Machine-learning estimates for real and hypothetical materials:

Compound	Space group	Method	Predicted electronic band gap [eV]
Al$_2$CdGeP$_4$	I-4, #82	ML-DFT-HSE06	2.03
CdLiNaTe$_2$	Cmc2$_1$, #36	ML-DFT-HSE06	2.24
Li2PbS2	P21/c	ML-DFT-HSE06	2.48
As$_3$BeNa$_5$Sr	Pbam, #55	ML-DD-RSH-CAM with spin-orbit coupling	1.68
BeGa$_2$Se$_4$	I422, #97	ML-DFT-HSE06	1.90
H$_6$PdSr	F-43m, #216	ML-DFT-HSE06	3.62
Li$_2$Se	P6$_3$/mmc, #194	ML-HSE06+D3	3.48
AcSe$_2$Tl	R-3m, #166	ML-DFT-HSE06	2.32